These calculated values have been blurred a little, so none is exact

With approximate HSE06, we obtain for P on Si's site next to interstitial O in 4H-SiC (P63mc) a (+/−) level relative to the valence band maximum of 1.99 eV.
Calculations on C on O's site next to N on O's site in α-quartz SiO2 (P3221) with approximate HSE06 yield a (+/0) level relative to the valence band maximum of 3.56 eV.
With approximate HSE06, we obtain for C substituting for O next to Ta substituting for Hf (C_{O}–Ta_{Hf}) in m-HfO2 a (4+/3+) level relative to the valence band maximum of 2.16 eV.
With approximate HSE06, we obtain for Au on Si's site in diamond cubic Si (Fd-3m) a (0/−) level relative to the valence band maximum of 0.78 eV.